All values below are estimates from a machine-learned model of what the named method would give, not calculations or measurements. Some random noise has been added.

This section concerns Te substituting for Si at the buried interface of Sc5Si3-covered Si(111) (remark: an idealized interface), whose interfacial segregation energy in estimated r2SCAN is about -2.5 eV.
Estimated HSE06 puts the neutral-interstitial binding energy for Pd at an interstitial site held at the dopant-decorated vacancy Sb3V in Ge (Fd-3m) at 2.2 eV.
With the estimated HSE06 functional, the pairwise binding energy for the Fe interstitial next to a single Y atom replacing Ge in germanium (remark: all defects neutral) works out to about 2.0 eV.
In this work, the interface segregation energy (lowest-energy interface site minus semiconductor bulk site) for one Co atom in an interstitial position at an interface site in the TaB/Si(110) stack (remark: an idealized interface) at the estimated r2SCAN level is -1.79 eV.
The estimated r2SCAN result for the work of separation (relaxed separated slabs minus the joined interface, per unit area, with the impurity on its preferred side) of Ca(001) on Hf-ended HfB2(0001) (aluminium diboride structure) with N at a dose of 5.3e14 cm^-2 between them (remark: not checked against measurements) is 2.2 J/m².
In the estimated r2SCAN description of Ge substituting for Si sitting between the Hf3Ge2 (U3Si2 type) film and the Si(001) surface (remark: an idealized interface), the segregation energy (energy change on moving the dopant from inside the semiconductor to its most stable interface site) is about 0.0 eV.
The binding energy (neutral pair relative to its separate neutral parts, positive if bound) for an interstitial S atom and Zn at an interstitial site side by side in 4H-SiC, according to estimated HSE06, is about 2.71 eV.
Method: estimated HSE06; property: pair binding energy (neutral charge states, negative if unbound); structure: the 1NN complex of a single Nb interstitial with a single Mg atom replacing N in orthorhombic Si2N2O; value: about 4.3 eV.
With exchange and correlation described by estimated HSE06, the neutral-pair binding energy for a defect pair in Al2O3 (R-3c) with the Pt_i defect next to Mg on the Al sublattice is 6.5 eV.
Within estimated HSE06, the neutral-pair binding energy for the Re_Ge substitutional defect as a nearest neighbour of interstitial Co in germanium comes to about 2.0 eV.
Within the estimated r2SCAN+rVV10 approximation, the relaxed separation energy per unit area for a layer of Cu(111) on a substrate of Ti-ended Ti2SC(0001) (211 MAX structure) with Cl at a dose of 1.3e15 cm^-2 sandwiched between them (remark: this method has passed no lab check, and failed one on pairs that react) takes the value 0.7 J/m².
If you need the pair binding strength (energy by which the neutral pair lies below its separate neutral constituents) for Cl occupying one S site and the Cr_W substitutional defect side by side in bulk 2H-WS2, estimated HSE06 gives about 1.6 eV.
In the estimated r2SCAN description of the amorphous Sc0.6La0.4O1.5/Si(001) heterointerface hosting an interstitial Pd atom (remark: an idealized interface; a learned potential made the glass), the dopant segregation energy (positive if the dopant prefers the semiconductor interior to every interface site) is -0.05 eV.
For the work of separation after relaxation of an interface holding C at a coverage of 0.85 ML between Ni(111) and Y2O3(110) (bixbyite structure) (remark: this method failed a lab check: a work of adhesion's change between two substrates), estimated r2SCAN+rVV10 yields 1.7 J/m2.
Entry for a defect pair in SiGe, ordered as zinc blende (the real alloy is random) with one B atom in an interstitial position next to an extra S atom between lattice sites: estimated HSE06 binding energy (separated minus paired, all defects neutral) = about 1.9 eV.
Note on the Pd_i defect in the first coordination shell of La at a site normally held by Ga in wurtzite GaN: binding energy (energy released when two neutral defects form a neutral pair) with estimated HSE06 is about 1.0 eV.
